Surrogate-model predictions

Compound & Method & Remark & Result \\
\hline
P63/mmc C(0001) on Cmcm ZrSi2(010) & ML-r2SCAN+rVV10 & - & work per unit area to separate the interface into two free surfaces 1.04 J/m^2 \\
cubic PrB6(111) covered by fcc Au(111) & ML-r2SCAN+rVV10 & - & work per unit area to separate the interface into two free surfaces 1.85 J/m^2 \\
Fm-3m Li2S(111) on P-3m1 La2O2S(0001) & ML-r2SCAN+rVV10 & - & work per unit area to separate the interface into two free surfaces 1.32 J/m^2 \\
Na(110)/rock salt-structured TaC(110) stack & ML-r2SCAN+rVV10 & this method has passed no lab check, and failed one on pairs that react & reversible work per unit area to separate the interface into two free surfaces 1.83 J/m^2 \\
cubic RuGe(100) covered by tetragonal Ta4N5(001) & ML-r2SCAN+rVV10 & this method failed a lab check: work of separation & work per unit area to separate the interface into two free surfaces 2.54 J/m^2 \\
P-3m1 Ta2C(01-11) on P42/mnm IrO2(101) & ML-r2SCAN+rVV10 & - & work per unit area to separate the interface into two free surfaces 4.3 J/m^2 \\
orthorhombic Zr2Se(110) covered by cubic CoSi2(110) & ML-r2SCAN+rVV10 & - & work per unit area to separate the interface into two free surfaces 3.57 J/m^2 \\
orthorhombic ScAlN2(110) [wurtzite (10-10)] covered by rhombohedral AlF3(11-20) & ML-r2SCAN+rVV10 & - & work per unit area to separate the interface into two free surfaces 2.32 J/m^2 \\